Within ML-r2SCAN+U, LaNbO3 (Pnma, orthorhombic) is found to have a refractive index at 589 nm of 2.77.
CoPdMn2O6 (Cmmm) was studied in ML-r2SCAN+U shifted to the HSE06 gap, where its refractive index at 589 nm equals 3.41.
SbTeI (Pnma, orthorhombic) was studied in ML-r2SCAN+rVV10 shifted to the HSE06 gap, where its refractive index at 589 nm equals 4.59.
Sr2MnO4 (P21/c, monoclinic) was studied in ML-r2SCAN+U shifted to the HSE06 gap, where its refractive index at 589 nm equals 2.07.
C7H7BrN2O (P21/c, monoclinic) was studied in ML-r2SCAN+rVV10 shifted to the HSE06 gap, where its refractive index at 589 nm equals 1.86.
KNaSrI4 (Imma) was studied in ML-r2SCAN+rVV10 shifted to the HSE06 gap, where its refractive index at 589 nm equals 1.83.
Fr2Mg3S4 (Ibam, orthorhombic) was studied in ML-r2SCAN+rVV10 shifted to the HSE06 gap, where its refractive index at 589 nm equals 2.05.
Within ML-r2SCAN+rVV10 shifted to the HSE06 gap, vacancy-ordered double perovskite (NH4)2TeBr6 is found to have a refractive index at 589 nm of 2.42.